Estimates, from a fitted model

# ML-estimated volume per atom [Å³]; ML-estimated characteristic Debye temperature [K]; ML-estimated bulk modulus [GPa]; ML-estimated formation energy [eV/atom]; ML-estimated thermal conductivity κ [W/m·K]
LiPb$_{2}$Cl$_{5}$ | 25.1 164 24.5 -1.44 0.52
SnFe2Ho (#225) | 17.55 312 106 -0.33 7.1
BeH$_{8}$SeO$_{8}$ | 9.73 354 20.7 -1.21 1.2
TiPdPb | 20.2 254 108 -0.42 5.0
R-3c TmIr3Al7 | 15.95 365 159 -0.83 17
Pmc21 CaHgSe2 | 26.7 182 42.9 -1.20 0.69
RbBaF$_{3}$ | 22.0 245 38.0 -3.64 1.9
ZnFeP$_{2}$O$_{7}$ | 11.11 498 87 -2.26 2.6
TaMnIr | 14.81 318 251 -0.42 9
Ga7AlP8 | 20.3 444 87 -0.55 27
BH$_{12}$C$_{4}$As (P2$_{1}$/c, no. 14) | 9.76 273 9.8 -0.10 2.2
KGa$_{7}$ | 21.9 260 46.9 -0.13 18
SiH$_{7}$C$_{3}$NO$_{5}$F | 9.15 347 19.1 -1.06 1.3
NaCu$_{3}$S$_{2}$ | 16.32 269 55 -0.55 0.9
TbAlPb (P6$_{3}$/mmc, no. 194) | 24.1 244 65 -0.53 14
Rb$_{2}$LuAg | 47.4 95.4 9.6 0.02 20